Machine-learning estimates

When CaF₆K₂ [P-3m1, trigonal] is calculated with ML-r2SCAN shifted to the HSE06 gap, the n(589 nm) is 1.67.

When Al₄CdP₄S [Pmn2₁, orthorhombic] is calculated with ML-HSE06, the magnetic moment is 0.000 Bohr magnetons per atom.

When CaCuMgRh [F-43m, cubic] is calculated with ML-r²SCAN, the 650 nm reflectance is 66.4 %.

When AgSe₂Y [P-42₁m, tetragonal] is calculated with ML-r2SCAN+rVV10 and r2SCAN, the effective g_33 along the optimum direction is 18 mV m/N.